Estimates, from a fitted model

Columns: ML-estimated melting point [K]; ML-estimated compression modulus [GPa]; ML-estimated linear thermal expansivity [10⁻⁶/K]; ML-estimated thermal conductivity [W/m·K]; ML-estimated Debye temperature [K]
NbNiSb is 1601 142 10.0 7.7 298
ScMn is 1517 76 12.9 24 377
Rb6Zn6SnO10 is 1261 56 16.8 1.3 277
Dy2AsS5 is 1367 60 12.3 1.2 277
LiSc2Ga4Bi3O14 is 1415 105 8.2 1.6 380
CeGePd3 is 1412 105 13.3 4.8 219
TlHgF3 is 671 45.5 22.5 0.75 152
Ge2N2S is 1409 71 5.5 18 442
ScBr3 is 1009 15.5 23.6 1.7 165
Cs2Ga4Cd2MoS12 is 1145 24.8 13.5 0.9 213
sulfur tetrabromide is 308 8.6 38.3 1.0 116
Cd3La is 1132 53 18.1 25 193
Ta0.9V0.1C0.94 is 3569 342 7.2 28 595
FeHgGeSe4 is 991 42.0 9.9 0.9 190
TiCu2 is 1299 134 13.2 31 372
Tl2Mn2Ni3P2Se8 is 999 38.9 13.9 1.1 181